All results below come from a machine-learned surrogate that estimates what the named method would give; none is a calculation or measurement. Some random noise has been added.

For an added molybdenum atom on top of the layer as a nearest neighbour of the hafnium-on-W substitution in single-layer WS2, we find the ML-HSE pairing energy (isolated neutral defects minus neutral pair, positive if bound) to be 2.1 eV.
For the tantalum-tantalum pair (Ta_i–Ta_Cd) in CdTe, the association energy (neutral pair from neutral constituents, positive = bound) at the ML-HSE level of theory is 2.0 eV.
The ML-HSE data give the pairing energy for neutral defects (positive means attraction) for Bi on O's site next to Bi on O's site in theta-Al2O3 (C2/m) as 0.3 eV.
At the ML-HSE level, the pairing energy (isolated neutral defects minus neutral pair, positive if bound) for a single boron adatom in the first coordination shell of substitutional carbon on the S site in single-layer MoS2 is about 3.2 eV.
For the complex binding energy (positive means attraction) for neutral pair from neutral constituents of Bi on O's site next to interstitial W in HfO2 (Pca21), ML-HSE yields about 3.4 eV.
If ML-HSE is used for interstitial Au neighboring a Nb substitutional on B in cubic BAs, the resulting complex binding energy (neutral defects, positive = bound) is 4.3 eV.
In ML-HSE, the E_bind (positive means attraction) for neutral defects associated with the Se-Ag pair (Se_As–Ag_i) in cubic GaAs is 0.15 eV.
The ML-HSE number for the pairing energy for neutral defects (positive means attraction) of Se_O-V_O in m-hafnia is about 1.51 eV.
The ML-HSE number for the pairing energy (isolated defects minus complex) for neutral defects of a complex of a Pd interstitial defect and a H substitutional on O in cubic yttria (Ia-3) is 4.4 eV.
Going by ML-HSE, the binding energy of the complex (energy released on pairing) for neutral defects for the (Na_i–B_i) defect complex in quartz-type GeO2 should be 1.6 eV.
In the case of the platinum-tellurium pair (Pt(Sr)–Te(O)) in tetragonal strontium titanium trioxide (#140), the binding energy (positive if they attract) (between neutral defects) from ML-HSE is about 2.57 eV.
The table lists the ML-HSE pairing energy for neutral defects (energy released on pairing) for interstitial Au next to interstitial Ti in CuAu-I ordered InGaAs2 (P-4m2, an ordered alloy) as 0.6 eV.
At the ML-HSE level, the binding energy (positive if they attract) (between neutral defects) for the As_S-Mo_i associate in 2H-molybdenum disulfide (#194) is 1.5 eV.
Modelling the bromine–chromium complex (Br_O–Cr_i) in rutile GeO2 (No. 136) with ML-HSE, one finds that the pairing energy (positive means attraction) for neutral defects is about -0.68 eV.
For a system consisting of Cr replacing Ge next to Na replacing Ge in α-quartz germanium dioxide, the ML-HSE complex binding energy (neutral defects, > 0 is attractive) is 2.3 eV.
Going by ML-HSE, the binding energy (positive if they attract) (between neutral defects) for a Pt dopant on a Ti site complexed with a Nb interstitial in anatase TiO2 (I41/amd) should be 3.8 eV.
We report the ML-HSE pair binding energy (neutral charge states, negative if unbound) for single-layer MoS2 containing a single antimony atom replacing S and an extra chlorine atom on the monolayer as nearest neighbours as 1.0 eV.
With ML-HSE, the association energy (isolated defects minus complex) for neutral defects for interstitial H next to interstitial Zr in α-quartz SiO2 (P3221) is 2.8 eV.
